Estimated by a model fitted to DFT

Compound, Functional, Remark, Ideal work of separation [J/m^2]
BaAl2O4(0001) covered by InAs(111)A, ML-estimated r²SCAN+rVV10, -, 0.95
Ca3SiO(001) covered by TiIr3(110), ML-estimated r²SCAN+rVV10, this method failed a lab check: work of separation, 2.71
P21/c As2Se3(010) on Fm-3m KH(100), ML-estimated r²SCAN+rVV10, -, 0.33
Au(110) covered by NiGe(001), ML-estimated r²SCAN+rVV10, -, 2.19
SiO2(101) (I-42d) covered by CaO2(001), ML-estimated r²SCAN+rVV10, -, 0.7
Cu(111) covered by HfGe2(010), ML-estimated r²SCAN+rVV10, -, 2.94
tetragonal MoO2(101) covered by Mo(110), ML-estimated r²SCAN+rVV10, -, 3.34
MoSi2(110) covered by ZrTe(11-20), ML-estimated r²SCAN+rVV10, -, 2.23
MoB(001) covered by ErSb(100), ML-estimated r²SCAN+rVV10, -, 2.13
Li2S(111) covered by Al4C3(0001), ML-estimated r²SCAN+rVV10, -, 0.45
AcOBr(001) covered by cubic GaN(100), ML-estimated r²SCAN+rVV10, -, 1.57
Pm-3m TlCl(110) on P-3m1 BaMg2P2(0001), ML-estimated r²SCAN+rVV10, -, 0.71
Pm-3m TbMg(110) on P63/mcm Ti5Si3(10-11), ML-estimated r²SCAN+rVV10, -, 2.34
IrF3(0001) covered by Mn2Au(110), ML-estimated r²SCAN+rVV10, this method failed a lab check: work of separation, 3.16
I4/mmm Ba2ZrO4(001) on Fd-3m CoCr2O4(100), ML-estimated r²SCAN+rVV10, -, 1.71
SrBi2O4(100) covered by fcc Co(110), ML-estimated r²SCAN+rVV10, this method failed a lab check: work of separation, 1.22
IrGe(001) covered by Ga(001), ML-estimated r²SCAN+rVV10, -, 2.19
HoTl(100) covered by LiZn(100), ML-estimated r²SCAN+rVV10, -, 1.87
AlSb(111)A covered by SrCuAs(0001), ML-estimated r²SCAN+rVV10, -, 1.19
Ca3BiN(110) covered by Y2C(10-14), ML-estimated r²SCAN+rVV10, this method failed a lab check: work of separation, 0.78
HfRu(111) covered by TaMoN(001), ML-estimated r²SCAN+rVV10, -, 2.98
CoAl(110) covered by Zn(10-10), ML-estimated r²SCAN+rVV10, -, 2.59
ZrTe(10-10) covered by ScTe(10-11), ML-estimated r²SCAN+rVV10, -, 0.75
YGa2(11-20) covered by PtSi(011), ML-estimated r²SCAN+rVV10, -, 2.22